{"compound": "O6 Po2 Zr1", "space_group": "Aea2", "method": "ML-HSE06", "electronic permittivity": 5.2}
{"compound": "Cu4 Ni5", "space_group": "I4/mmm", "system": "(210) facet", "method": "ML-r2SCAN", "work function [eV]": 4.7}